Zr3O (10-11) (R-3c) on a Ca3AsN (110) (Pnma) substrate | ML-r²SCAN+rVV10 (remark: this method failed a lab check) | separation work 1.82 J/m^2
SrO (100) (Fm-3m) on a TaC (100) (Fm-3m) substrate | ML-r²SCAN+rVV10 (remark: this method failed a lab check) | separation work 0.88 J/m^2
V8N (100) (P42/mnm) on a La2TiO5 (001) (Pnma) substrate | ML-r²SCAN+rVV10 (remark: this method failed a lab check) | separation work 2.31 J/m^2
Fm-3m Xe(111) on P63/mmc InSe(0001) | ML-r²SCAN+rVV10 (remark: this method failed a lab check) | separation work 0.14 J/m^2
KMgF3 (110) (Pm-3m) on a GeO2 (100) (P42/mnm) substrate | ML-r²SCAN+rVV10 (remark: this method failed a lab check) | separation work 1.13 J/m^2
P63/mmc Ru(10-10) on Fm-3m TiC(100), fit 2 | ML-r²SCAN+rVV10 (remark: this method failed a lab check) | separation work 3.88 J/m^2
Al (110) (Fm-3m) on a MgF2 (110) (P42/mnm) substrate | ML-r²SCAN+rVV10 (remark: this method failed a lab check) | separation work 0.44 J/m^2
CuAl2 (110) (I4/mcm) on an YGa2 (11-20) (P6/mmm) substrate | ML-r²SCAN+rVV10 (remark: this method failed a lab check) | separation work 2.28 J/m^2
MgF2 (110) (P42/mnm) on a TbNiSb (110) (F-43m) substrate | ML-r²SCAN+rVV10 (remark: this method failed a lab check) | separation work 0.78 J/m^2
FeNi3 (100) (Pm-3m) on a Ni2Si (101) (Pnma) substrate, lattice match 4 | ML-r²SCAN+rVV10 (remark: this method failed a lab check) | separation work 4.55 J/m^2
F-43m GaSb(111)A on Fd-3m Ge(100), fit 3 | ML-r²SCAN+rVV10 (remark: this method failed a lab check) | separation work 1.39 J/m^2
Ti (0001) (P63/mmc) on a MoTe2 (0001) (P63/mmc) substrate | ML-r²SCAN+rVV10 (remark: this method failed a lab check) | separation work 1.63 J/m^2
SrPd5 (10-10) (P6/mmm) on an Al2O3 (01-12) (R-3c) substrate | ML-r²SCAN+rVV10 (remark: this method failed a lab check) | separation work 1.35 J/m^2
ThSe2 (100) (Pnma) on a RbTmO2 (10-14) (R-3m) substrate | ML-r²SCAN+rVV10 (remark: this method failed a lab check) | separation work 0.44 J/m^2
ScF3 (110) (Pm-3m) on a CuS2 (110) (Pa-3) substrate | ML-r²SCAN+rVV10 (remark: this method failed a lab check) | separation work 0.59 J/m^2
NdN (100) (Fm-3m) on a HfO2 (001) (P42/nmc) substrate, lattice match 2 | ML-r²SCAN+rVV10 (remark: this method failed a lab check) | separation work 1.29 J/m^2
MnAs (10-10) (P63/mmc) on an Y2Ti2O7 (100) (Fd-3m) substrate | ML-r²SCAN+rVV10 (remark: this method failed a lab check) | separation work 0.79 J/m^2
Mn2Au (001) (I4/mmm) on an InP (110) (F-43m) substrate | ML-r²SCAN+rVV10 (remark: this method failed a lab check) | separation work 1.89 J/m^2
KLaO2 (0001) (R-3m) on an AlGaN2 (010) (Pmc21) [wurtzite (10-10)] substrate | ML-r²SCAN+rVV10 (remark: this method failed a lab check) | separation work 0.31 J/m^2
Pm-3m ZrIr3(111) on R-3c LaAlO3(11-20) | ML-r²SCAN+rVV10 (remark: this method failed a lab check) | separation work 1.98 J/m^2
CuSe2 (101) (Pnnm) on a CuGaSe2 (101) (I-42d) substrate | ML-r²SCAN+rVV10 (remark: this method failed a lab check) | separation work 0.55 J/m^2
P63mc InN(11-20) on Pm-3m FeCo(110) | ML-r²SCAN+rVV10 (remark: this method failed a lab check) | separation work 2.77 J/m^2
ScAl3 (110) (Pm-3m) on a MgO2H2 (0001) (P-3m1) substrate | ML-r²SCAN+rVV10 (remark: this method failed a lab check) | separation work 0.56 J/m^2
R-3m Bi2Te3(0001) on P21/c XeF3(10-1) | ML-r²SCAN+rVV10 (remark: this method failed a lab check) | separation work 0.15 J/m^2
YSi2 (001) (I41/amd) on a BaCu2O2 (001) (I41/amd) substrate | ML-r²SCAN+rVV10 (remark: this method failed a lab check) | separation work 1.84 J/m^2
GeO2 (10-10) (P3121) on a ZrGeTe4 (010) (Cmc21) substrate | ML-r²SCAN+rVV10 (remark: this method failed a lab check) | separation work 0.59 J/m^2
Ca3WO6 (10-1) (P21/c) on a CuAlTe2 (110) (I-42d) substrate | ML-r²SCAN+rVV10 (remark: this method failed a lab check) | separation work 1.22 J/m^2
P6222 NbGe2(0001) on P42/mnm TiO2(110) | ML-r²SCAN+rVV10 (remark: this method failed a lab check) | separation work 1.16 J/m^2
BaF2 (110) (Fm-3m) on a Si (111) (Fd-3m) substrate | ML-r²SCAN+rVV10 (remark: this method failed a lab check) | separation work 0.81 J/m^2
PbS (110) (Fm-3m) on an InGaSb2 (112) (P-4m2) [zincblende (110)] substrate, lattice match 2 | ML-r²SCAN+rVV10 (remark: this method failed a lab check) | separation work 0.84 J/m^2
ScSe (100) (Fm-3m) on a LiCoO2 (10-14) (R-3m) substrate | ML-r²SCAN+rVV10 (remark: this method failed a lab check) | separation work 1.78 J/m^2
GaP (100) (F-43m) on a Ta2B (001) (I4/mcm) substrate | ML-r²SCAN+rVV10 (remark: this method failed a lab check) | separation work 4.04 J/m^2